Formula	Symmetry	Functional	Electronic permittivity by r2SCAN
AlBe₂PN₄	Pnma, orthorhombic	ML-r2SCAN	4.2